Pnma Sb₂Se₃(100) deposited on F-43m AlAs(100) / ML-r²SCAN+rVV10 with HSE06 band edges / valence band step from AlAs to Sb₂Se₃: -0.39 eV
Na₄GeO₄ [P-1] / ML-DFT-r2SCAN (remark: without LO-TO splitting) / highest-frequency Γ mode without LO–TO splitting: 738 cm^-1
K₆Ni₃Sb₂P₄ [Cmcm] / ML-DFT-r2SCAN / electronic dielectric permittivity ε_el (r2SCAN meta-GGA): 8.9
Li₂TeCl₆ [P-31m], (2-1-11) face / ML-DFT-r2SCAN / surface energy: 0.10 J m⁻²
F-43m BP(110) on a Pnma SrZnO₂(100) substrate / ML-r²SCAN+rVV10 (remark: this method failed a lab check) / work of interfacial separation: 1.03 J m⁻²
Pm-3m KMgF₃(100) on a Fm-3m Na₂O(110) substrate / ML-r²SCAN+rVV10 (remark: this method failed a lab check) / work of interfacial separation: 1.10 J m⁻²
IrPdSi [Pnma], (101) face / ML-DFT-r2SCAN / vacuum work function: 4.92 eV
P-4m2 AlInP2(100) [zincblende (110)] on I-42m Cu2CdSnS4(001) / ML-r²SCAN+rVV10 with HSE06 band edges / valence band step from Cu₂CdSnS₄ to AlInP₂: -0.35 eV
NiAsTe4 [P2/m], (10-2) surface / ML-DFT-r2SCAN / vacuum work function: 4.87 eV
β-Al0.25In0.5Ga1.25O3/β-Al0.75In0.25GaO3 on β-Al1.5Ga0.5O3(−201) / an ML model of a dielectric-dependent hybrid + SOC (remark: this method failed a lab check) / conduction band step from β-Al₀.₂₅In₀.₅Ga₁.₂₅O₃ to β-Al₀.₇₅In₀.₂₅GaO₃: 0.68 eV
CdIn₂GeAs₄ [I-42m], Mg_As, growth conditions most conducive to defect formation / ML-r²SCAN+rVV10 with HSE06 band edges (remark: further charges may be stable) / defect formation energy E^f for a mid-gap Fermi level: 2.05 eV
YNiSb [F-43m], Ge_Sb / ML-DFT-HSE06 (remark: further charges may be stable) / (0/-) level relative to the valence band maximum: 0.02 eV
MnPt₉Ge₂ [P4/mmm], (101) face / ML-RPBE / adsorption energy of atomic nitrogen at the GGA-RPBE level: 0.58 eV
BaTiO₃/Ba₀.₅Pb₀.₅Hf₀.₅Ti₀.₅O₃ heterojunction on a (001) Y₀.₅Bi₀.₅ScO₃ substrate / an ML model of a dielectric-dependent hybrid + SOC (remark: this method failed a lab check) / conduction band step from BaTiO₃ to Ba₀.₅Pb₀.₅Hf₀.₅Ti₀.₅O₃: 0.70 eV
Sr₂GaTaO₆ [I4/m], Mo_Ta / ML-r²SCAN with HSE06 band edges (remark: further charges may be stable) / (0/-) level relative to the valence band maximum: 4.04 eV
RuB₂ on top of InGaP₂(110) / ML-r²SCAN with HSE06 band edges (remark: this method failed a lab check) / electron barrier height: 0.74 eV
β-Al₀.₂₅In₀.₂₅Ga₁.₅O₃/β-AlIn₀.₂₅Ga₀.₇₅O₃ heterojunction on a (010) β-Al₁.₅Ga₀.₅O₃ substrate / an ML model of a dielectric-dependent hybrid + SOC (remark: this method failed a lab check) / valence band step from β-AlIn₀.₂₅Ga₀.₇₅O₃ to β-Al₀.₂₅In₀.₂₅Ga₁.₅O₃: 0.13 eV
Ca₂ScAlS₅ [Cmc2₁] / ML-DFT-HSE06 / ε_∞: 5.21
Fm-3m HoAs(100)/P-3m1 HfS₂(0001) / ML-r²SCAN+rVV10 with HSE06 band edges (remark: this method failed a lab check; 4f levels left out) / electron barrier height: 0.20 eV
Ba₇Co₂Pd₂ [Imm2] / ML-DFT-r2SCAN / ħω_p: 1.27 eV
Nb(100)/1L-ZrSe₂ contact / ML-r²SCAN+rVV10 / work per unit area to rigidly separate the interface: 2.59 J m⁻²
Ta3SnC [Cmcm], (011) surface / an ML model of the study of adsorption in HSE06+D4 (starting from r²SCAN+rVV10's structures) / energy change on sulfur adsorption using the HSE06 hybrid functional with Grimme's D4 dispersion: -3.20 eV
HfAl [Pm-3m], (110) surface / ML-DFT-PBEsol / vacuum work function: 4.16 eV
SrAlZn3 [I4mm] / ML-DFT-r2SCAN / modulus of elasticity in shear: 28.1 GPa
TiMnPtAu₅ [P6₃/mmc] / ML-DFT-r2SCAN / ħω_p: 3.60 eV
ZrGeTe₄ [Cmc2₁] / ML-r²SCAN+rVV10 (remark: without LO-TO splitting) / highest-frequency Γ mode without LO–TO splitting: 245 cm^-1
Cmcm ScGe(010)/I-42d ZnGeP₂(101) / ML-r²SCAN+rVV10 with HSE06 band edges (remark: this method failed a lab check) / electron barrier height: 1.07 eV
NiBe₄Zn [P6₃mc], (11-20) face / ML-DFT-r2SCAN / vacuum work function: 4.72 eV
SrSnO3/Ba0.5Pb0.5ZrO3 on Ba0.5Pb0.5SnO3(001) / an ML model of a dielectric-dependent hybrid + SOC (remark: this method failed a lab check) / valence band step from Ba₀.₅Pb₀.₅ZrO₃ to SrSnO₃: -1.09 eV
ScAsSe3S [P-1] / ML-DFT-HSE06 / estimated band gap: 1.46 eV
LiPdH3 [R-3c] / ML-DFT-r2SCAN / estimated band gap: 0.00 eV
KNbO₃/PbSnO₃ heterojunction on a (001) GdScO₃ substrate / an ML model of a dielectric-dependent hybrid + SOC (remark: this method failed a lab check) / conduction band step from KNbO₃ to PbSnO₃: 0.68 eV